Rough figures, taken from calculations and perturbed at random.

The table lists the approximate r²SCAN+rVV10 energy per unit area to separate the interface into unrelaxed slabs for the monolayer SnSe2/AuAl2(111) interface (remark: the sheet didn't stay whole) as about 1.7 J/m².
Within approximate r²SCAN+rVV10, the energy per unit area to separate the interface into unrelaxed slabs for the monolayer GaSe/W(111) interface (remark: the sheet didn't stay whole) comes to about 3.05 J/m².
In approximate DFT (r2SCAN), the work per unit area to separate the interface without relaxation associated with amorphous ZrO2 with a crystalline Au3Cu overlayer, with 4.5 O/nm² at the interface (remark: a learned potential made the glass) is about 2.32 J/m².
The table lists the approximate DFT (r2SCAN) work per unit area to separate the interface without relaxation for largely disordered PtZr on amorphous HfO2 with 4.5 O/nm² between them (remark: a learned potential made the glass) as 4.21 J/m².
For the monolayer BiOBr/Co(10-10) interface, the energy per unit area to separate the interface into unrelaxed slabs at the approximate r²SCAN+rVV10 level of theory is about 0.8 J/m².
For the work per unit area to separate the interface without relaxation of amorphous SiO2 with an Y3Os overlayer (remark: a learned potential made the glass), approximate DFT (r2SCAN) yields 2.70 J/m².
For amorphous HfO2 with a largely disordered Os3Ca overlayer, with 4.5 O/nm² at the interface (remark: a learned potential made the glass), approximate DFT (r2SCAN) gives the work per unit area to separate the interface without relaxation as about 3.1 J/m².
The approximate DFT (r2SCAN) prediction for the work per unit area to separate the interface without relaxation of amorphous ZrO2 with a Co3Fe overlayer (remark: a learned potential made the glass) is about 2.0 J/m².
The work per unit area to separate the interface without relaxation that approximate DFT (r2SCAN) assigns to amorphous HfO2 with a HfZr overlayer (remark: a learned potential made the glass) is about 3.7 J/m².
System: amorphous ZrO2 with a largely disordered CdPt overlayer, with 4.5 O/nm² at the interface (remark: a learned potential made the glass); functional: approximate DFT (r2SCAN); work per unit area to separate the interface without relaxation: 3.60 J/m².
Next is the monolayer InSe/Ir(111) interface, where approximate r²SCAN+rVV10 puts the energy per unit area to separate the interface into unrelaxed slabs at 1.09 J/m².
The work per unit area to separate the interface without relaxation for amorphous HfO2 with a crystalline Hf3Ti overlayer, with 7 O/nm² at the interface (remark: a learned potential made the glass), according to approximate DFT (r2SCAN), is 2.24 J/m².
Result for largely disordered CaW on amorphous HfO2 with 2 O/nm² between them (remark: a learned potential made the glass), approximate DFT (r2SCAN) level, work per unit area to separate the interface without relaxation: 2.81 J/m².
The entry for monolayer WSSe (S side down) on TaSe2 records the approximate r²SCAN+rVV10 energy per unit area to separate the interface into unrelaxed slabs as about 0.49 J/m².
In the approximate DFT (r2SCAN) description of amorphous HfSiO4 with a largely disordered BeNb overlayer (remark: a learned potential made the glass), the work per unit area to separate the interface without relaxation is about 2.05 J/m².
Our approximate DFT (r2SCAN) estimate of the work per unit area to separate the interface without relaxation for amorphous HfO2 with a NbTc overlayer (remark: a learned potential made the glass) is 2.80 J/m².
For the work per unit area to separate the interface without relaxation for amorphous HfO2 with a crystalline Ru3Ti overlayer, with 7 O/nm² at the interface (remark: a learned potential made the glass), the approximate DFT (r2SCAN) value is about 2.62 J/m².
For reference, the approximate r²SCAN+rVV10 energy per unit area to separate the interface into unrelaxed slabs for the monolayer WSSe (Se side down)/Ru(10-10) interface is 1.4 J/m².
